To the reader: each result here is what a machine-learned model estimates the named functional would give, not a calculation or measurement. Some random noise has been added.

Turning to Ti at a site normally held by Si paired with the Pd_i defect at nearest-neighbour distance in silicon, the ML-predicted HSE06 binding energy (cost of moving the two defects far apart, all species neutral) amounts to 2.3 eV.
The table lists the ML-predicted r2SCAN segregation energy (minimum dopant energy over interface sites minus its energy within the semiconductor) for one Ti atom in an interstitial position at the Si(110) face beneath a layer of NiP3 (relaxed from COD 1526484) (remark: an idealized interface) as about -2.0 eV.
In ML-predicted r2SCAN, the interface segregation energy (referenced to the dopant inside the semiconductor, negative if the best interface site attracts it) associated with the Pt interstitial sitting between the amorphous Al0.8Y0.2O1.5 film and the Ge(001) surface (remark: an idealized interface; a learned potential made the glass) is -1.2 eV.
For S on a host lattice site where Cd meets Ge(001) (remark: an idealized interface), the interfacial dopant segregation energy expected from ML-predicted r2SCAN is about -2.4 eV.
The table lists the ML-predicted HSE06 binding energy (neutral pair relative to its separate neutral parts, positive if bound) for a complex of a single Re atom replacing C and a single Nb interstitial at nearest-neighbour separation in diamond as 4.45 eV.
Here the film-substrate work of separation (including relaxation, with the impurity remaining on the surface where it is more stable) for Pd(001) on rock salt-type TiN(001) with H at a dose of 9.8e14 cm^-2 trapped beneath the film (remark: this method has passed no lab check, and failed one on pairs that react) is given by ML-predicted r2SCAN+rVV10 as about 2.1 J/m².
ML-predicted r2SCAN+rVV10 work of adhesion (energy per area to part the interface into relaxed surfaces, leaving the impurity where the energy is lower) for Cu(001) in contact with TiSi-ended Ti5Si3(0001) (Mn5Si3 structure) across an interface containing an amount of N equivalent to 2/3 ML (remark: this method has passed no lab check, and failed one on pairs that react): 1.54 J/m2.
Q: What is the ML-predicted HSE06 neutral-pair binding energy for the first-neighbour pair formed by one Sb atom in place of a host Al atom and the B interstitial in α-Al2O3? A: 2.0 eV.
In the ML-predicted HSE06 description of the nearest-neighbour pair of an interstitial Pd atom and the N_i defect in LaAlO3 (R-3c) (remark: all defects neutral), the binding energy is about 4.2 eV.
For reference, the ML-predicted HSE06 capture energy (drop in energy on adding one neutral interstitial to the neutral cluster) for interstitial Ni trapped by a vacancy whose nearest neighbours include one Zn in silicon is about 2.7 eV.
As for zinc-blende ZnTe with the H_Te substitutional defect sitting right next to P substituting for Zn, the defect-pair binding energy (all species neutral, positive for attraction) with ML-predicted HSE06 comes out at about 2.2 eV.
When the Cu_i defect in the interfacial region of YGe/Si(110) (remark: an idealized interface) is treated with ML-predicted r2SCAN, the interfacial segregation energy is -1.7 eV.
With ML-predicted r2SCAN+rVV10, the work of separation for Ta(110) in contact with AlF3(01-12) (rhombohedral trifluoride structure) across an interface containing a sheet density of 1.2e15 Cl atoms per cm² (remark: this method failed a lab check: a work of adhesion's change between two substrates) is 0.5 J/m2.
Estimated pairwise binding energy for Ni on the Ge sublattice in the first coordination shell of C at an interstitial site in germanium (remark: all defects neutral) (ML-predicted HSE06): about 1.91 eV.
